A fitted model's guesses for real and hypothetical materials

| Crystal | Space group | Method | Remark | Result |
|---|---|---|---|---|
| BiPtRhIrO₆ | #10 | ML-DFT-r2SCAN | - | E_form -0.89 eV atom⁻¹ |
| amorphous S53Al47 oxynitride with 24% N | - | ML-DFT-HSE06 | a learned potential made the glass | predicted electronic band gap taking tail states into account 4.44 eV |